Predictions of a model fitted to DFT for possibly hypothetical materials

Calculations on cubic BaSrGe (space group F-43m) (temperature: 300) with ML-r2SCAN yield a directionally averaged lattice thermal conductivity κ_l at 300 K for a monoisotopic composition (Peierls–Boltzmann equation, r2SCAN) of 2.42 W m-1 K-1. Calculations on interstitial H in RbAgSe4 (space group P212121) (in the growth that favours it most) with ML-r2SCAN+rVV10 with HSE06 band edges (remark: further charges may be stable) yield a defect formation energy with E_F halfway between the VBM and CBM of 1.33 eV.